Estimates, from a fitted model

# ML-estimated band gap [electronvolts]; ML-estimated fusion temperature [kelvin]; ML-estimated Young's modulus [gigapascals]
ZnCr2S2.72Te1.28 | 1.27 1500 89
SmAl(SbO4)2 | 3.81 1800 205
Li2ZrPbSe4 | 1.26 1300 60
HoNi0.874Pd0.046Sb | 0.14 1800 141
Ge0.25Ba0.75BiSbS4 | 1.48 1100 42.5
BaGeV2O8 | 2.93 1400 91
BiP2H7O10 | 4.57 680 48.8
Nd0.97La0.03Ga3B4O12 | 5.88 1500 174
Na2Cd(SO3)2 | 4.96 910 50
N3WS4Cl5 | 2.14 380 17.5
Mo0.335Rh0.335O2 | 1.39 820 55
Li2ZrWO6 | 3.87 1700 177
EuPSe2.97S0.03 | 1.94 1200 42.8
monoclinic ScAgW1.7Mo0.3O8 (P2/c, monoclinic) | 2.96 1400 108
Sr2InS6Sb | 1.96 1100 58
Cs2Sn3Sb2S3Se7 | 1.78 830 26.7
Ca2SmTaO6 | 4.52 2500 191
CuSiAsSe | 1.74 1200 89
iron dinitride (FeN2) | 1.28 1300 396
SnSe0.99O0.01 | 0.87 1000 46.1
Ho2CdS3.2O0.8 | 2.78 1800 78
Sr3H3FeO8 | 2.00 1000 70
InFe0.25Co0.75O3 | 1.73 1700 192
Al0.21Ga0.79As | 1.69 1500 110